compound	functional	contact potential [eV]
hexagonal SrAg5(0001)/TaN(11-20) (P-62m), coincidence cell 4	ML-r²SCAN+rVV10	-2.2
cubic MgAu(100)/cubic NbN(100)	ML-r²SCAN+rVV10	1.3
orthorhombic Nb3B4(001)/hexagonal Hf(0001)	ML-r²SCAN+rVV10	-0.5
γ′-Cu3Al(001)/γ′-Cu3Al(100)	ML-r²SCAN+rVV10	-0.2